| Compound | Functional | Remark | Result |
|---|---|---|---|
| junction between LaScO3 and BiInO3 on YScO3(001) | an ML model of a dielectric-dependent hybrid + SOC | this method failed a lab check | valence band lineup (LaScO3 measured from BiInO3) -0.87 eV |
| junction between Sr0.5Ba0.5TiO3 and SrHfO3 on PrScO3(001) | an ML model of a dielectric-dependent hybrid + SOC | this method failed a lab check | valence band lineup (Ba0.5Sr0.5TiO3 measured from SrHfO3) 0.91 eV |